| Compound | Space group | System | Method | Remark | Result |
|---|---|---|---|---|---|
| Y2MgMnGe4Ir8 | No. 64 | - | ML-r²SCAN | - | ωp 2.48 eV |
| amorphous SiO2–Ta2O5 (85.7 mol% SiO2, 14.3 mol% Ta2O5) | - | - | ML-r2SCAN with HSE06's shift | a learned potential made the glass; this method failed a lab check | predicted Tauc band gap 5.44 eV |
| junction between Zn0.875Cd0.0625Mg0.0625Se and In0.3125Al0.5625Ga0.125As on GaAs(001) | - | - | ML-HSE06 with spin–orbit coupling | this method failed a lab check | conduction band lineup (second layer measured from the first layer) 0.24 eV |
| GeO | No. 29 | point defect B_Ge | ML-HSE | further charges may be stable | ε(0/-) − Ev 1.17 eV |